# Surrogate-model predictions for materials that may not exist (not simulated directly)

When a film of RhSb on Ga2AsSb(001) is calculated with ML-r²SCAN, the interface energy is 0.6 J/m².

We ran ML-r²SCAN on manganese carbodiimide (P6_3/mmc, hexagonal) (remark: without LO-TO splitting) and found that its top optical phonon is 2212 cm-1.

When the vanadium(110) [Im-3m]/CaCd2P2(10-11) [P-3m1] contact is calculated with ML-r2SCAN+rVV10 with HSE06 band edges (remark: this method failed a lab check), the electron barrier is 0.3 eV.

We ran ML-r2SCAN+rVV10 on non-crystalline Ti0.94B0.06O1.03N0.63 (remark: a learned potential made the glass) and found that its density is 4.1 g/cm³.

We ran ML-r²SCAN on the (001) surface plane of KInHfO4 (potassium indium hafnium oxide) (P4_122, tetragonal) and found that its ionization energy is 4.6 eV.

We ran ML-r²SCAN on the CeDy2Ni6PdAu3(001) surface (Pmm2, orthorhombic) and found that its work function is 4.2 eV.

We ran an ML model of a learned potential on non-crystalline TiO2-SiO2-La2O3-Y2O3 (36.2 mol% SiO2, 7.3 mol% La2O3 and 5.6 mol% Y2O3, balance TiO2) and found that its density is 4.1 g/cm³.

When sodium selenide (Cmcm, orthorhombic) is calculated with ML-r²SCAN, the energy of formation is -1.2 eV/atom.

We ran ML-r²SCAN on Ta5YSn3 intermetallic (P6_3/mcm, hexagonal) and found that its plasma frequency is 2.8 eV.

We ran ML-HSE06 on the Ge_P defect in orthorhombic cadmium diphosphide (remark: further charges may be stable) and found that its transition level above valence band (+1/0) is 0.2 eV.

When Sn4TeSe7 (P4122) is calculated with ML-r2SCAN+rVV10 (remark: without LO-TO splitting), the top optical phonon is 234 cm-1.

We ran ML-r²SCAN on the crystalline niobium nitride/amorphous alumina interface (remark: a learned potential made the glass) and found that its unrelaxed work of separation is 1.6 J/m².